Machine-learning estimates for real and hypothetical materials (not first-principles results):

BeMgLaCa in P4mm by ML-DFT-r2SCAN -> average elastic wave velocity v$_{m}$ 2.8 km/s
AgCuBe$_{2}$ in P4/mbm by ML-DFT-r2SCAN -> average elastic wave velocity v$_{m}$ 3.3 km/s
Zn$_{3}$Sb$_{2}$O$_{8}$ in P2$_{1}$/c by ML-DFT-r2SCAN -> average elastic wave velocity v$_{m}$ 3.3 km/s
Ni$_{2}$MgBi$_{3}$O$_{8}$ in P$\bar{1}$ by ML-DFT-r2SCAN -> average elastic wave velocity v$_{m}$ 2.9 km/s
La2Pt4AuGa3 in P-4m2 by ML-DFT-r2SCAN -> average elastic wave velocity v$_{m}$ 1.6 km/s
Mn$_{9}$Nb$_{2}$Y in C2/m by ML-DFT-r2SCAN -> average elastic wave velocity v$_{m}$ 3.6 km/s
Zr2RuOs in Fm-3m by ML-DFT-r2SCAN -> average elastic wave velocity v$_{m}$ 3.3 km/s
MnCrPdS4 in Imma by ML-DFT-r2SCAN -> average elastic wave velocity v$_{m}$ 2.7 km/s
Zr2Si2Hf in Cmmm by ML-DFT-r2SCAN -> average elastic wave velocity v$_{m}$ 4.0 km/s
Np$_{2}$CF$_{2}$ in P$\bar{3}$m1 by ML-r2SCAN+rVV10 -> average elastic wave velocity v$_{m}$ 2.5 km/s
RhMg$_{2}$SbS$_{6}$ in P1 by ML-r2SCAN+U -> average elastic wave velocity v$_{m}$ 3.3 km/s
Si12H7I3O in P-1 by ML-r2SCAN+rVV10 -> average elastic wave velocity v$_{m}$ 2.0 km/s
Ti$_{4}$CaN$_{6}$ in C2/m by ML-DFT-r2SCAN -> average elastic wave velocity v$_{m}$ 5.8 km/s
Ir$_{7}$Hf$_{6}$Ho$_{4}$Y$_{2}$ in Pmc2$_{1}$ by ML-DFT-r2SCAN -> average elastic wave velocity v$_{m}$ 1.8 km/s
Ni$_{5}$V$_{10}$Ca$_{2}$Ba$_{3}$O$_{35}$ in P$\bar{1}$ by ML-r2SCAN+U -> average elastic wave velocity v$_{m}$ 3.5 km/s
Sn$_{4}$AgCo$_{2}$ in R$\bar{3}$m by ML-DFT-r2SCAN -> average elastic wave velocity v$_{m}$ 2.5 km/s
Rh$_{2}$PtPd$_{6}$ in Immm by ML-DFT-r2SCAN -> average elastic wave velocity v$_{m}$ 2.7 km/s
MgPTe$_{3}$ in P2$_{1}$/c by ML-r2SCAN+rVV10 -> average elastic wave velocity v$_{m}$ 1.9 km/s
Co8Rh2Te in C2/m by ML-DFT-r2SCAN -> average elastic wave velocity v$_{m}$ 2.8 km/s
CrSrNaF$_{6}$ in P2$_{1}$/c by ML-r2SCAN+U -> average elastic wave velocity v$_{m}$ 2.8 km/s
MgCuRh2 in P4/mmm by ML-DFT-r2SCAN -> average elastic wave velocity v$_{m}$ 3.0 km/s
CaBa$_{3}$Te$_{2}$O$_{9}$ in P$\bar{3}$m1 by ML-DFT-r2SCAN -> average elastic wave velocity v$_{m}$ 3.6 km/s
BiRu$_{2}$Au$_{4}$Sc in R$\bar{3}$m by ML-DFT-r2SCAN -> average elastic wave velocity v$_{m}$ 1.5 km/s
Zn$_{2}$Sr$_{3}$ in Cmmm by ML-DFT-r2SCAN -> average elastic wave velocity v$_{m}$ 1.9 km/s